Crystal & Space group & System & Theory & Lattice thermal diffusivity [mm²/s] \\
\hline
LiBa3PuO6 & R-3c & at 300 K & ML-r²SCAN & 0.81 \\
UMo7PbS7Cl27 & P-1 & at 300 K & ML-r2SCAN+U+rVV10 & 0.45 \\